Machine-learning estimates for known or invented materials (not calculations).

In2Ga3BAs6 in P21 | ML-r2SCAN+rVV10 | predicted band gap E_g 0.76 eV
MgAuNaTe2 in P2/m, #10 | ML-r2SCAN+rVV10 | predicted band gap E_g 1.42 eV
HgZnGeS4 in I-4 | ML-r2SCAN | predicted band gap E_g 1.96 eV
V7N9 in C2/m | ML-r2SCAN | predicted band gap E_g 0.00 eV
C8H4BrN2OTl in P21/c, #14 | ML-r2SCAN+rVV10 | predicted band gap E_g 2.39 eV
Ga3Pd2Dy3 in P-62m, #189 | ML-r2SCAN+rVV10 (remark: 4f levels left out) | predicted band gap E_g 0.00 eV
Cr23O12 in P-3m1, #164 | ML-r2SCAN | predicted band gap E_g 0.00 eV
PtTi3C2 in P63/mmc, #194 | ML-r2SCAN | predicted band gap E_g 0.00 eV
Mn2Tm2InSe8 in P21, #4 | ML-r2SCAN (remark: 4f levels left out) | predicted band gap E_g 0.00 eV
ordered In0.875Al0.125Sb in F-43m, #216 | ML-TASK | predicted band gap E_g 0.84 eV
C6H38B2MgN18 in R-3 | ML-r2SCAN+rVV10 | predicted band gap E_g 5.15 eV
GaAlGe7O18 in P-421m, #113 | ML-r2SCAN | predicted band gap E_g 1.69 eV